A fitted model's guesses for materials that may not exist

In₂S₂Te₂Zn in P2₁, #4; ML-r²SCAN; α_V/3 at 300 K: 9 ppm/°C
La8MnFe8Ni3 in Pmm2; ML-r²SCAN; compression modulus: 54 GPa
Ag₃Cu₃GaInS₈ in I-42m, #121; ML-GGA-PBEsol; room-temperature resistivity: 55 μΩ cm
amorphous Al62Si32Ca6 oxynitride with 14% N; ML-r²SCAN (remark: a learned potential made the glass); zero-frequency dielectric constant: 8
NiOs/a-Al₂O₃ interface; ML-r²SCAN (remark: a learned potential made the glass; this method failed a lab check); gate electrode EWF: 4.5 eV
Nb₅W₃ in R3m, #160, (10-11) slab; an ML model of the study of adsorption in HSE06+D4 (starting from r2SCAN's structures); ΔE_N* (HSE06+D4): -2.6 eV
Pt-doped hcp-Co at 450 K; ML-r²SCAN; grain-boundary segregation free energy ΔG_seg: -0.2 eV
BP in P63mc; ML-r2SCAN+rVV10; direction-averaged phonon thermal conductivity of the isotopically pure crystal at 300 K from the Boltzmann transport equation with r2SCAN: 323 W/m·K
HfPtSe₆Te in P1, #1; ML-HSE; estimated energy band gap: 0.7 eV
FrO₈ScSe₂ in P-3, #147; ML-r²SCAN; formation energy from the elements: -1.7 eV atom⁻¹
C₁₆Fe₃Sc₈Si₄V₁₂ in Pmmm, #47, (001) slab; ML-r²SCAN; work function: 4.1 eV
FNpO₉ThV₂ in P4/n, #85, (001) slab; ML-r2SCAN+U+rVV10; ionization energy: 7.5 eV
CdLi₂Sn in F-43m, #216; ML-PBEsol + SOC; room-temperature resistivity: 36 μΩ cm
Bi₂InO₆S in P2₁/c, #14; ML-r2SCAN+U and HSE06; static ε_r: 37
Be₂BiO₅Rb in Immm, #71, at 300 K; ML-r²SCAN; lattice thermal conductivity κ_l in the absence of isotopic disorder: 5 W/m·K
β-Al₀.₅In₀.₅GaO₃/β-Al₀.₂₅In₀.₂₅Ga₁.₅O₃ on β-In₀.₂₅Ga₁.₇₅O₃(−201); an ML model of a dielectric-dependent hybrid + SOC (remark: this method failed a lab check); VBM of β-Al₀.₅In₀.₅GaO₃ relative to β-Al₀.₂₅In₀.₂₅Ga₁.₅O₃: 0.2 eV
CaGaPt₂ in R-3m, #166; ML-r²SCAN; elastic shear modulus: 46 GPa
GeTe7Se8O32 in P1; ML-r²SCAN; compression modulus: 30 GPa
Ge₄ScTi in Amm2, #38; ML-r²SCAN; compression modulus: 101 GPa
Mg₅S₄Se in I4/mmm, #139, at 300 K; ML-r2SCAN+rVV10; lattice thermal conductivity κ_l in the absence of isotopic disorder: 8 W/m·K
Al₁₀Ga₂MoO₂₀ in P1, #1; ML-r²SCAN; optical permittivity ε_opt: 3.5
AlHf₂Pd₂Sb in I-42d, #122, Te_Sb; ML-r2SCAN with HSE06 band edges (remark: further charges may be stable); (+/0) defect level above the top of the valence band: 0.7 eV
Hf5Pt2Pd3In3Si2 in Pm; ML-r2SCAN+rVV10; estimated energy band gap: 0.0 eV
In(101) on GeO2(110) (rutile structure); ML-r2SCAN+rVV10 with HSE06 band edges; Φ_Bn: 0.4 eV
CN₂Sr in Pnma, #62; ML-r²SCAN; electron band mass: 0.6 m₀
Hf₂N₂S(01-11)/GaSb(110) heterostructure; ML-r2SCAN+rVV10 with HSE06 band edges; VBM of Hf₂N₂S relative to GaSb: -1.2 eV
NdSe(100)/YGe₃(001); ML-r2SCAN+rVV10 (remark: this method failed a lab check); work of separation: 1.3 J m-2
Pbcn Mo2C(111) on P63/mmc SrIn2P2(0001); ML-r2SCAN+rVV10 with HSE06 band edges (remark: this method failed a lab check); Φ_Bn: 0.8 eV
Al₂₄Ru₇ScSiY₇ in Cmmm, #65; ML-r²SCAN; intraband plasma frequency: 2.5 eV
U2Co2Sn in P4/mbm; ML-r²SCAN; elastic shear modulus: 41 GPa
In₀.₂₅Ga₀.₇₅As₀.₆₈₇₅Sb₀.₃₁₂₅/GaAs on In₀.₉₆₂₅Ga₀.₀₃₇₅P(001); ML-HSE06 + SOC (remark: this method failed a lab check); CBM of GaAs relative to In₀.₂₅Ga₀.₇₅As₀.₆₈₇₅Sb₀.₃₁₂₅: 0.0 eV
BLi₂O₆Tm in P2₁2₁2, #18; ML-r²SCAN; m_h: 6 m₀